Properties predicted by machine learning (not first-principles results).

ML-r²SCAN+rVV10 gives RbCeMnS3 (Cmcm) a G-modulus of 17 GPa.

ML-DFT (r2SCAN) predicts that a dilute Hf impurity in alpha-Ta has an impurity solution energy relative to its pure element of 0.5 eV.

ML-DFT (r2SCAN) gives HfTiMn9Te (Pm-3m) a bare plasma frequency ω_pl of 2.7 eV.

ML-DFT (r2SCAN) predicts that Pd6ZnSb5 (Immm) has an estimated band gap E_g of 0.0 eV.

ML-DFT (r2SCAN) gives one vanadium and one indium atom with their lattice sites swapped in V7In10Rh7WO48 (P1) (charge: 0) a site-exchange energy for two neighboring atoms of 1.4 eV.

ML-hybrid DFT (HSE06) gives Zr2WO7 (Pc) a high-frequency relative permittivity of 4.6.

ML-GW (G₀W₀@r²SCAN) predicts that AgGaTeSe (I212121) has an estimated band gap E_g of 1.3 eV.

ML-DFT (r2SCAN) gives La4InSb (C2/c) an estimated band gap E_g of 0.0 eV.